## CaRb2CsBr5 (I4/mcm)
ML-r2SCAN+rVV10 results
electron effective mass m*: 0.4 m₀

## SbOTe (C2)
ML-r2SCAN+rVV10 results
electron effective mass m*: 0.3 m₀

## Au3CaFrSO7 (Fm-3m)
ML-r²SCAN results
electron effective mass m*: 0.6 m₀

## MgCs2O2 (Ibam)
ML-r²SCAN results
electron effective mass m*: 0.4 m₀

## NpCe3Sr4N8 (R-3m)
ML-r²SCAN results
electron effective mass m*: 11 m₀

## Be8MgP6 (P2_1/m)
ML-r²SCAN results
electron effective mass m*: 0.4 m₀

## GaAgLa2Te5 (P1)
ML-r2SCAN+rVV10 results
electron effective mass m*: 0.6 m₀

## V2Fe3O8 (I-4)
ML-r2SCAN+U results
electron effective mass m*: 6 m₀

## Ca3IrO6 (C2/m)
ML-r²SCAN results
electron effective mass m*: 1.9 m₀

## Bi4FeTe7 (C2/m)
ML-r²SCAN results
electron effective mass m*: 0.7 m₀

## RbAgTeO6 (C2/c)
ML-r²SCAN results
electron effective mass m*: 4 m₀

## MgSr3Si2O8 (P1)
ML-r2SCAN+rVV10 results
electron effective mass m*: 0.5 m₀

## Sc2SrTe2S2 (P1)
ML-r²SCAN results
electron effective mass m*: 0.8 m₀

## Zr3Ac2Cs2O10 (I4/mmm)
ML-r²SCAN results
electron effective mass m*: 0.6 m₀

## Mo2ScLiO8 (P-3m1)
ML-r²SCAN results
electron effective mass m*: 1.9 m₀

## Y4MgSi3O13 (P6_3)
ML-r²SCAN results
electron effective mass m*: 1.4 m₀